Estimates, from a fitted model

For each compound: ML-estimated energy gap [electron-volts]; ML-estimated rigidity modulus [GPa]; ML-estimated volume per atom [Å^3]; ML-estimated total thermal conductivity [W/(m K)]
BiAsSe4 = 1.04 13.5 26.5 0.75
As6Ga2Mg3Sr3 = 1.18 34.2 24.5 2.0
Y3AgGeTe7 = 0.96 22.8 29.1 0.69
Mg0.3Zn0.7AgPS4 = 2.75 20.0 20.9 0.9
Lu0.64Er0.36VO4 = 3.65 54 13.01 6.3
Rb8Sc2Nb4TeS22 = 1.84 12.3 27.2 0.75
InAsH4O6 = 4.55 22.6 10.43 2.4
LiCoC4O4 = 4.08 11.6 16.15 5.0
Ca2.44Gd1.56Bi3 = 0.19 25.6 31.5 1.6
RbAlCuS3 (Cmcm, #63) = 2.17 15.6 23.6 1.1
GaAs0.97N0.03 = 1.25 46.9 22.3 17
MgSc2O4 = 5.87 79 11.70 11
Sr2NdNbO6 = 3.88 63 14.60 1.8
La0.92Dy0.08Cd3P3 = 0.74 31.4 23.8 2.3
Sr0.75La0.25Ti0.9Fe0.1O3 = 2.53 84 12.20 1.8
Sr3Bi2O6 = 2.95 31.8 17.66 1.6